Machine-learning estimates, not calculations

PtSb (10-10) [P63/mmc] on InGaP2 (100) [P-4m2] [zincblende (110)] by ML-predicted r2SCAN+rVV10 (remark: this method failed a lab check: work of separation) → work of separation 1.4 J/m²
Sr3SiO (100) [Pnma] on Sc2O3 (110) [Ia-3] by ML-predicted r2SCAN+rVV10 → work of separation 1.1 J/m²
Fm-3m Au(100) on Cmc21 BaZnF4(010) by ML-predicted r2SCAN+rVV10 (remark: this method failed a lab check: work of separation) → work of separation 0.4 J/m²
ErMg (110) [Pm-3m] on TiC (100) [Fm-3m] by ML-predicted r2SCAN+rVV10 → work of separation 2.6 J/m²